## Sb(0001) on top of YAlO3(010)
ML-r2SCAN+rVV10 results
remark: this method failed a lab check
work of separation: 0.9 J m⁻²